{"formula": "MoFeNiIr", "sg": "I-4m2, No. 119", "xc": "ML-r²SCAN", "energy of formation [eV/atom]": -0.12}
{"formula": "GaVO", "sg": "R-3m, No. 166", "xc": "ML-r²SCAN", "energy of formation [eV/atom]": -1.36}
{"formula": "Cs2YBiTe", "sg": "Pbcm, No. 57", "xc": "ML-HSE", "energy of formation [eV/atom]": -1.05}
{"formula": "Ba6PtN", "sg": "P-62m, No. 189", "xc": "ML-r2SCAN+rVV10", "energy of formation [eV/atom]": -0.44}